Rough figures, taken from calculations and perturbed at random

approximate DFT-HSE06 gives Al on Zr's site next to Ta on Hf's site in HfZrO4 (Pc) (an ordered alloy) (remark: some electrons of Al_Zr–Ta_Hf(-5) may be the host's own; Al_Zr–Ta_Hf(-5) may not be converged; some electrons of Ta_Hf(-4) may be the host's own) a binding energy (Fermi energy at the conduction band edge, positive = bound) of -0.41 eV.